These calculated values have been blurred a little, so none is exact.

Modelling substitutional Al_Si on the film side of the a-Ti0.50(Si,Ge)0.50/Si0.5Ge0.5 interface (wide sample 3, site 11, coordination: 7 Ti + 3 Si) with approximate r2SCAN (VASP, relaxed), one finds that the energy change on segregation from the bulk is about -1.1 eV.
We report the approximate HSE E(solute in Si) − E(solute in Si0.75Ge0.25) for the Si-on-Si0.75Ge0.25(001) heterojunction with Ga incorporated on an interfacial Ge or Si lattice site (1.66×10¹⁴/cm²) (remark: the alloy is an ordered stand-in) as about 0.12 eV.
For Sn for Si in the film (site 3, with 7 Ti and 3 Si as neighbours) at a contact of amorphous Ti0.50Si0.50 on Si, sample 14, we find the approximate r2SCAN (VASP, relaxed) electron Schottky barrier shift Δφ_Bn to be 0.2 eV.
Note that the approximate r²SCAN E_m along [0 1 0] for interstitial W (W_i) diffusion in ordered crystalline ZnGaInO4 (P2/m, #10, q=+4) (remark: In r2SCAN a form with the displaced host atom further from the guest, or the host further rearranged, lies up to 0.8 eV below the lowest compact form) is about 0.9 eV.
Note on interstitial F next to interstitial F in InGaZnO4 (P2/m, an ordered alloy): metastable charge-state transition level (2−/−) under the CBM with approximate HSE is 1.3 eV.
The energy to move the dopant from the silicon interior to the Si0.75Ge0.25 interior for Li as an interstitial at the interface of Si0.75Ge0.25 on Si(110) (1.19×10¹⁴ per cm²) (remark: the alloy is an ordered stand-in), according to approximate r²SCAN, is -0.03 eV.
With approximate HSE, the metastable charge-state transition level (0/+) under the CBM for a N_O-F_O pair in ordered Hf0.5Zr0.5O2 (Pc, #7, ordered arrangement of the alloy atoms) is about 3.8 eV.
The charge-state transition level (3−/2−) referenced to the VBM for a Li_Ga-Ca_Ga pair in wurtzite GaN, according to approximate HSE, is about 1.5 eV.
The approximate r²SCAN value of the bulk-to-interface segregation energy ΔE_seg (In0.5Ga0.5P bulk reference) for Sn in place of Al, Ga or In at the interface of In0.5Al0.5P on In0.5Ga0.5P(001) (0.78×10¹⁴ per cm²) is 0.12 eV.
Approximate HSE | Hf on La's site next to a vacancy of La in hexagonal La2O3 (P-3m1) (remark: a level of Hf_La(0) may be missing; the host may rearrange around v_La(0)) | pairing energy for neutral defects (positive means attraction) | about 4.7 eV
